Machine-learning estimates, not calculations

We ran surrogate r2SCAN+rVV10 on Pd (111) (Fm-3m) grown on Gd2BiO2 (001) (I4/mmm) and found that its work of separation (WoS) is 3.74 J/m2. We ran surrogate r2SCAN+rVV10 on Nb (100) (Im-3m) grown on Cu3TaTe4 (100) (P-43m) (remark: this method failed a lab check: work of separation) and found that its work of separation (WoS) is 1.82 J/m2. When NiTiO3 (0001) (R-3) grown on ZrO2 (001) (P42/nmc) is calculated with surrogate r2SCAN+rVV10, the work of separation (WoS) is 1.21 J/m2. When Zr5Ge3 (10-10) (P63/mcm) grown on KDyS2 (10-14) (R-3m) is calculated with surrogate r2SCAN+rVV10 (remark: this method failed a lab check: work of separation), the work of separation (WoS) is 1.57 J/m2. When HfSi (110) (Pnma) grown on ScNbO4 (110) (P2/c) is calculated with surrogate r2SCAN+rVV10 (remark: this method failed a lab check: work of separation), the work of separation (WoS) is 1.55 J/m2. We ran surrogate r2SCAN+rVV10 on Im-3m Li(110) on Pmmn Cu3Al(001) and found that its work of separation (WoS) is 2.02 J/m2. When PdAs2 (110) (Pa-3) grown on Ni (111) (Fm-3m) is calculated with surrogate r2SCAN+rVV10, the work of separation (WoS) is 2.65 J/m2. When Ti3Al (20-21) (P63/mmc) grown on TaB2 (0001) (P6/mmm) is calculated with surrogate r2SCAN+rVV10, the work of separation (WoS) is 5.73 J/m2. When TiRu (110) (Pm-3m) grown on TiO2 (110) (P42/mnm) is calculated with surrogate r2SCAN+rVV10 (remark: this method failed a lab check: work of separation), the work of separation (WoS) is 2.64 J/m2. We ran surrogate r2SCAN+rVV10 on Ru2Si (001) (Pnma) grown on Pd7Se4 (110) (P21212) and found that its work of separation (WoS) is 3.04 J/m2. We ran surrogate r2SCAN+rVV10 on P6/mmm MgB2(10-11) on Fm-3m ErSb(100) and found that its work of separation (WoS) is 1.36 J/m2. We ran surrogate r2SCAN+rVV10 on Hf3AlN (021) (Cmcm) grown on CrB (010) (Cmcm) and found that its work of separation (WoS) is 5.28 J/m2. We ran surrogate r2SCAN+rVV10 on CuAu3 (100) (Pm-3m) grown on YMg (110) (Pm-3m) and found that its work of separation (WoS) is 3.09 J/m2. We ran surrogate r2SCAN+rVV10 on P4/mmm MnPt(001) on Pm-3m ThRh3(110) and found that its work of separation (WoS) is 4.63 J/m2. When NdAlO3 (10-11) (R-3c) grown on BaSiO3 (001) (P212121) is calculated with surrogate r2SCAN+rVV10, the work of separation (WoS) is 1.2 J/m2. We ran surrogate r2SCAN+rVV10 on P-4m2 Si3Ge(112) [diamond structure (110)] on Pnma LaAsTe(001) and found that its work of separation (WoS) is 1.16 J/m2.